All values below are estimates from a machine-learned model of what the named method would give, not calculations or measurements. Some random noise has been added.

Turning to a vacancy with two P and two B on neighbouring lattice sites in Si, the estimated HSE06 total binding energy (energy released on assembling the neutral cluster from isolated neutral defects) amounts to 4.8 eV.
Note on Au on Ge's site next to H on Ge's site in zinc-blende SiGe (F-43m, an ordered alloy): binding energy E<sub>b</sub> for neutral pair from neutral constituents (positive means attraction) with estimated HSE06 is about 0.77 eV.
In the estimated HSE06 description of P on Si's site next to S on Ge's site in zinc-blende SiGe (F-43m, an ordered alloy), the binding energy (positive if they attract) (between neutral defects) is 1.73 eV.
[estimated HSE06] The overall cluster binding energy (all species neutral, positive when more stable than the fully separated parts) for a cluster of one Si and two B substituted next to a vacancy in Ge is -0.25 eV.
The binding energy (positive if they attract) (between neutral defects) for interstitial Au next to interstitial Ru in diamond-cubic Ge (Fd-3m), according to estimated HSE06, is 1.00 eV.
System: the Fe_Ge–Zrᵢ complex in diamond-cubic Ge (Fd-3m); functional: estimated HSE06; binding energy of the complex (energy released on pairing) for neutral pair from neutral constituents: 2.4 eV.
The estimated HSE06 data give the E<sub>bind</sub> (energy released on pairing) for neutral defects for a Cu interstitial complexed with a substitutional Na impurity (Cu<sub>i</sub>–Na<sub>Si</sub>) in silicon as about 2.8 eV.
Using estimated HSE06, we find that the complex binding energy (neutral defects, positive = bound) for the H–Cu complex (H_Ge–Cu_i) in germanium (Ge) is 2.2 eV.
